Values estimated by a neural network for possibly hypothetical materials

At the ML-r2SCAN level, Cu3As8Se6Cl3 (Pnma, orthorhombic) shows an electron effective mass of 1.39 mₑ. According to ML-r²SCAN+U, Sr12Ta2NbV3O24 (Cmc21, orthorhombic) has an electron effective mass of 3.7 mₑ.